Machine-learning estimates for possibly hypothetical materials (not first-principles results)

Formula & Symmetry & Method & Surface energy per unit area [J/m²] \\
\hline
FeIn₃Al₈N₁₂(011) & P1, no. 1 & ML-r2SCAN+rVV10 & 2.31 \\
Bi₂TeSe₂(201) & Pnma, no. 62 & ML-r2SCAN+rVV10 & 0.29 \\